the Ru host with Mo solute at T = 450 K was studied in ML-r²SCAN, where its segregation free energy at grain boundaries (ΔF_seg) equals -0.16 eV. the Ni host with Ti solute at T = 550 K was studied in ML-r²SCAN, where its segregation free energy at grain boundaries (ΔF_seg) equals -0.41 eV. H in Ni at 700 K was studied in ML-r²SCAN, where its segregation free energy at grain boundaries (ΔF_seg) equals -0.27 eV. Within ML-r²SCAN, Ba in Co at 450 K is found to have a segregation free energy at grain boundaries (ΔF_seg) of -2.22 eV. Within ML-r²SCAN, the Rh host with Pd solute at T = 800 K is found to have a segregation free energy at grain boundaries (ΔF_seg) of -0.24 eV. Ir in Au at 450 K was studied in ML-r²SCAN, where its segregation free energy at grain boundaries (ΔF_seg) equals -0.06 eV. Within ML-r²SCAN, B in Ti at 750 K is found to have a segregation free energy at grain boundaries (ΔF_seg) of -0.35 eV. the Cu host with Sc solute at T = 800 K was studied in ML-r²SCAN, where its segregation free energy at grain boundaries (ΔF_seg) equals -0.79 eV. Within ML-r²SCAN, the Cu host with Re solute at T = 850 K is found to have a segregation free energy at grain boundaries (ΔF_seg) of -0.26 eV. the Pd host with Au solute at T = 500 K was studied in ML-r²SCAN, where its segregation free energy at grain boundaries (ΔF_seg) equals -0.17 eV. the Ni host with Ir solute at T = 700 K was studied in ML-r²SCAN, where its segregation free energy at grain boundaries (ΔF_seg) equals -0.21 eV. the Cu host with Ti solute at T = 400 K was studied in ML-r²SCAN, where its segregation free energy at grain boundaries (ΔF_seg) equals -0.48 eV. Within ML-r²SCAN, the Al host with Te solute at T = 900 K is found to have a segregation free energy at grain boundaries (ΔF_seg) of -1.07 eV. Within ML-r²SCAN, Ga in hcp Co at 650 K is found to have a segregation free energy at grain boundaries (ΔF_seg) of -0.17 eV. Within ML-r²SCAN, the Al host with Au solute at T = 850 K is found to have a segregation free energy at grain boundaries (ΔF_seg) of -0.43 eV. Within ML-r²SCAN, Bi in Ni at 450 K is found to have a segregation free energy at grain boundaries (ΔF_seg) of -1.16 eV. Within ML-r²SCAN, the Rh host with Br solute at T = 900 K is found to have a segregation free energy at grain boundaries (ΔF_seg) of -1.35 eV. Si in Co at 650 K was studied in ML-r²SCAN, where its segregation free energy at grain boundaries (ΔF_seg) equals -0.28 eV. Within ML-r²SCAN, the Pd host with Cd solute at T = 450 K is found to have a segregation free energy at grain boundaries (ΔF_seg) of -0.16 eV. Zr in Co at 800 K was studied in ML-r²SCAN, where its segregation free energy at grain boundaries (ΔF_seg) equals -0.97 eV. Zr in Al at 750 K was studied in ML-r²SCAN, where its segregation free energy at grain boundaries (ΔF_seg) equals -0.43 eV. Within ML-r²SCAN, O in an hcp Co matrix (T = 500 K) is found to have a segregation free energy at grain boundaries (ΔF_seg) of -0.91 eV. the Cu host with F solute at T = 500 K was studied in ML-r²SCAN, where its segregation free energy at grain boundaries (ΔF_seg) equals -0.97 eV. Within ML-r²SCAN, Tl in Co at 500 K is found to have a segregation free energy at grain boundaries (ΔF_seg) of -0.93 eV. Within ML-r²SCAN, the Cu host with Bi solute at T = 900 K is found to have a segregation free energy at grain boundaries (ΔF_seg) of -1.00 eV. Within ML-r²SCAN, the Ru host with V solute at T = 700 K is found to have a segregation free energy at grain boundaries (ΔF_seg) of -0.18 eV. F in Al at 700 K was studied in ML-r²SCAN, where its segregation free energy at grain boundaries (ΔF_seg) equals -0.74 eV. the Co host with La solute at T = 750 K was studied in ML-r²SCAN, where its segregation free energy at grain boundaries (ΔF_seg) equals -1.97 eV. Within ML-r²SCAN, the Ru host with O solute at T = 750 K is found to have a segregation free energy at grain boundaries (ΔF_seg) of -1.43 eV. Within ML-r²SCAN, the Al host with I solute at T = 750 K is found to have a segregation free energy at grain boundaries (ΔF_seg) of -1.77 eV. the Ti host with Zr solute at T = 650 K was studied in ML-r²SCAN, where its segregation free energy at grain boundaries (ΔF_seg) equals -0.16 eV. Within ML-r²SCAN, Si in Ni at 400 K is found to have a segregation free energy at grain boundaries (ΔF_seg) of -0.43 eV.